Crystal; Method; Remark; Electron barrier [eV]
NbB2 on top of GaN(10-10); ML-r2SCAN with HSE06 band edges; this method failed a lab check; 0.75
Nb3Ge on top of CdTe(110); ML-r2SCAN with HSE06 band edges; this method failed a lab check; 0.07
LaGe on top of diamond(100); ML-r2SCAN with HSE06 band edges; this method failed a lab check; 4.24
Os on F-terminated diamond(001); ML-r2SCAN with HSE06 band edges; this method failed a lab check; 2.01
Zr2Ni on diamond(111); ML-r2SCAN with HSE06 band edges; this method failed a lab check; 4.07
YAu on top of O-terminated diamond(110); ML-r2SCAN with HSE06 band edges; this method failed a lab check; 3.77
LaIr5 on top of O-terminated diamond(110); ML-r2SCAN with HSE06 band edges; this method failed a lab check; 3.53
YPt3 on top of ZnO(0001); ML-r2SCAN with HSE06 band edges; this method failed a lab check; -0.31
Co2Si on top of Ge(111); ML-r2SCAN with HSE06 band edges; this method failed a lab check; 0.59
FeB4 on top of CdS(0001); ML-r2SCAN with HSE06 band edges; this method failed a lab check; 0.04
CuSe2 on top of 6H-SiC(0001); ML-r2SCAN with HSE06 band edges; this method failed a lab check; 0.54
Ti2Pd on top of Ga2AsSb(001); ML-r2SCAN with HSE06 band edges; this method failed a lab check; 0.03
PtSi on 4H-SiC(0001); ML-r2SCAN with HSE06 band edges; this method failed a lab check; 1.83
NiAl on top of Si(111); ML-r2SCAN with HSE06 band edges; this method failed a lab check; 0.51
Pt3Pb on top of InAlP2(110); ML-r2SCAN with HSE06 band edges; this method failed a lab check; 1.22
PtSn2 on top of H-terminated diamond(111); ML-r2SCAN with HSE06 band edges; this method failed a lab check; 4.83
Ti2Pd3 on top of GaAs(100); ML-r2SCAN with HSE06 band edges; this method failed a lab check; 0.60
WP2 on GaAs(110); ML-r2SCAN with HSE06 band edges; this method failed a lab check; 0.61
ErSi on GaN(10-10); ML-r2SCAN with HSE06 band edges; "this method failed a lab check; 4f levels left out"; 0.95
PdTe on 3C-SiC(001); ML-r2SCAN with HSE06 band edges; this method failed a lab check; 0.50
Zr2Ni on top of Ge(110); ML-r2SCAN with HSE06 band edges; this method failed a lab check; 0.55
HfSn on BAs(001); ML-r2SCAN with HSE06 band edges; this method failed a lab check; 1.07
V3Sb on top of H-terminated diamond(100); ML-r2SCAN with HSE06 band edges; this method failed a lab check; 4.91
LaRh2 on top of Si(110); ML-r2SCAN with HSE06 band edges; this method failed a lab check; 0.58